# Output of a DFT surrogate (not first-principles results)

ML-r²SCAN predicts that LiErFe4O8 in R3 has a hole effective mass m$_{h}$* of 3 m_e.

ML-r2SCAN+rVV10 gives C$_{6}$Na$_{4}$CuN$_{5}$ in P$\bar{1}$ a hole effective mass m$_{h}$* of 7 m_e.